ML-DFT-HSE06 predicts that MgAl2SiP4 (010) (Pmn21) (from the bulk band edges) has an ionization potential of 6.00 eV.
ML-DFT-r2SCAN predicts that Li2CdSiS4 (110) (Pna21) (from the bulk band edges) has an ionization potential of 6.40 eV.